Machine-learning estimates, not calculations

When a monoclinic ZrO2(110)/monoclinic BiSe2(10-1) junction is calculated with surrogate r²SCAN+rVV10, the W_sep is 0.68 J/m^2.
When an orthorhombic AlO2H(100)/hexagonal MoSe2(0001) junction is calculated with surrogate r²SCAN+rVV10, the W_sep is 0.25 J/m^2.
We ran surrogate r²SCAN+rVV10 on Fd-3m ScNi2(111) on I4/mmm Na2HgO2(110) (remark: this method failed a lab check: work of separation) and found that its W_sep is 3.03 J/m^2.
When a tetragonal V3B2(110)/cubic Mo3Si(110) junction is calculated with surrogate r²SCAN+rVV10, the W_sep is 5.41 J/m^2.
When an orthorhombic RuB2(100)/orthorhombic Cs2Se3(110) junction is calculated with surrogate r²SCAN+rVV10 (remark: this method failed a lab check: work of separation), the W_sep is 1.01 J/m^2.
We ran surrogate r²SCAN+rVV10 on a hexagonal TaB2(10-11)/cubic LuPd(110) junction and found that its W_sep is 2.92 J/m^2.
We ran surrogate r²SCAN+rVV10 on a hexagonal Zr(0001)/orthorhombic AuSn4(010) junction and found that its W_sep is 2.81 J/m^2.
We ran surrogate r²SCAN+rVV10 on a tetragonal InBi(102)/C49 ZrSi2(001) junction and found that its W_sep is 1 J/m^2.